# Learned estimates of DFT results for possibly hypothetical materials (not simulated directly)

With ML-r2SCAN+rVV10 with HSE06 band edges, we obtain for a TiN(001) coating on SrSnO3(001) an Ec − EF at the interface of -0.15 eV.